Machine-learning estimates, not calculations

Q: What does ML-HSE06 give for the Ca<sub>Al</sub>–O<sub>i</sub> complex in corundum (aluminium oxide) (remark: shallow levels aren't counted)?
A: The double donor level (+/2+) above E<sub>v</sub> is 0.36 eV.

Q: What does ML-estimated HSE06 give for the Al<sub>Zr</sub>–B<sub>Hf</sub> complex in ordered Hf<sub>0.5</sub>Zr<sub>0.5</sub>O<sub>2</sub> [Pc, No. 7] (compositionally ordered alloy) (remark: shallow levels aren't counted)?
A: The donor level (0/+) above E<sub>v</sub> is 0.8 eV.

Task: estimate the estimated HSE06 result for the Mg<sub>C</sub>–Sc<sub>C</sub> complex in diamond (carbon) (remark: shallow levels aren't counted).
Answer: double donor level (+/2+) above E<sub>v</sub> 0.43 eV

Task: estimate the ML-HSE06 result for the Sc<sub>Ge</sub>–N<sub>i</sub> complex in zincblende Si<sub>0.5</sub>Ge<sub>0.5</sub> [F-43m, No. 216] (compositionally ordered alloy).
Answer: complex binding energy (positive = bound) for Sc<sub>Ge</sub><sup>-</sup> + N<sub>i</sub><sup>+</sup> -> (Sc<sub>Ge</sub>-N<sub>i</sub>)<sup>0</sup> 0.99 eV

Q: What does surrogate HSE06 give for the Cd<sub>Si</sub>–Sr<sub>Si</sub> complex in β-trisilicon tetranitride (remark: shallow levels aren't counted)?
A: The donor level (0/+) above E<sub>v</sub> is 0.45 eV.

Q: What does estimated HSE06 give for the Be<sub>Cu</sub>–C<sub>Cu</sub> complex in cuprite (dicopper oxide)?
A: The complex binding energy (positive = bound) for E<sub>F</sub> at midgap is 0.49 eV.

Q: What does ML-estimated HSE06 give for the Y<sub>Hf</sub>–V<sub>Hf</sub> complex in monoclinic hafnium dioxide [P2<sub>1</sub>/c, No. 14] (remark: shallow levels aren't counted)?
A: The acceptor level (-/0) above E<sub>v</sub> is 1.11 eV.

Q: What does ML-estimated HSE06 give for the I<sub>N</sub>–C<sub>i</sub> complex in sinoite (disilicon dinitride oxide) (remark: shallow levels aren't counted)?
A: The triple donor level (2+/3+) above E<sub>v</sub> is 0.34 eV.

Task: estimate the estimated r2SCAN result for C migration by the interstitial mechanism in Si [Fd-3m] (diamond-cubic, charge -1).
Answer: migration barrier 0.5 eV

Q: What does estimated r2SCAN give for diffusion of interstitial bromine in orthorhombic yttrium trifluoride (q = +1)?
A: The migration barrier is 0.92 eV.

Q: What does ML-predicted r2SCAN give for vacancy-assisted diffusion of substitutional bromine on oxygen sites in zircon-type hafnium orthosilicate (q = +3)?
A: The migration barrier is 3.17 eV.

Q: What does surrogate HSE06 give for the Be<sub>Ga</sub>–N<sub>i</sub> complex in gallium(III) nitride (remark: shallow levels aren't counted)?
A: The donor level (0/+) below E<sub>c</sub> is 2.17 eV.

Task: estimate the ML-estimated HSE06 result for C on O's site next to interstitial Mn in tetragonal SrTiO3 [I4/mcm] (remark: shallow levels aren't counted).
Answer: transition level (+/3+) above E<sub>v</sub> 2.48 eV

Q: What does estimated r2SCAN give for vacancy-assisted diffusion of substitutional vanadium on silicon sites in 4H-carborundum (q = -2)?
A: The migration barrier is 3.58 eV.

Task: estimate the estimated HSE06 result for P on O's site next to Re on La's site in hexagonal La2O3 [P-3m1] (remark: shallow levels aren't counted).
Answer: transition level (3+/5+) above E<sub>v</sub> 2.09 eV

Task: estimate the estimated HSE06 result for C on W's site next to Si on W's site in 2H-WSe2 [P63/mmc].
Answer: complex binding energy (positive = bound) for E<sub>F</sub> at the VBM 0.35 eV

Task: estimate the ML-HSE06 result for the Y<sub>Zn</sub>–V<sub>Se</sub> complex in zinc(II) selenide.
Answer: complex binding energy (positive = bound) for neutral defects 0.72 eV

Task: estimate the estimated HSE06 result for the Cl<sub>O</sub>–N<sub>O</sub> complex in rhombohedral lanthanum aluminum oxide [R-3c, No. 167] (remark: shallow levels aren't counted).
Answer: double donor level (+/2+) above E<sub>v</sub> 1.31 eV

Task: estimate the ML-r2SCAN result for diffusion of interstitial cobalt in ordered zincblende In<sub>0.5</sub>Ga<sub>0.5</sub>As (q = +3).
Answer: migration barrier 0.82 eV

Q: What does ML-HSE06 give for the Ag<sub>Ga</sub>–F<sub>i</sub> complex in gallium(III) antimonide?
A: The complex binding energy (positive = bound) for Ag<sub>Ga</sub><sup>0</sup> + F<sub>i</sub><sup>-</sup> -> (Ag<sub>Ga</sub>-F<sub>i</sub>)<sup>-</sup> is 0.38 eV.

Q: What does ML-predicted r2SCAN give for Si migration by the interstitial mechanism in ZrO2 [P21/c] (monoclinic, charge 0)?
A: The migration barrier is 2.09 eV.

Task: estimate the ML-predicted HSE06 result for Sb on Sn's site next to interstitial vanadium (V, which isn't a vacancy) in rutile SnO2 [P42/mnm].
Answer: complex binding energy (positive = bound) for Sb<sub>Sn</sub><sup>+</sup> + vanadium<sub>i</sub><sup>0</sup> + e⁻ -> (Sb<sub>Sn</sub>-vanadium<sub>i</sub>)<sup>0</sup> 0.17 eV

Task: estimate the ML-HSE06 result for the Na<sub>Sn</sub>–Fe<sub>i</sub> complex in α-stannous oxide.
Answer: complex binding energy (positive = bound) for Na<sub>Sn</sub><sup>-</sup> + Fe<sub>i</sub><sup>2+</sup> -> (Na<sub>Sn</sub>-Fe<sub>i</sub>)<sup>+</sup> 0.9 eV

Task: estimate the surrogate HSE06 result for the Mn<sub>Ga</sub>–Na<sub>Ga</sub> complex in gallium(III) arsenide.
Answer: complex binding energy (positive = bound) for E<sub>F</sub> at the CBM -0.54 eV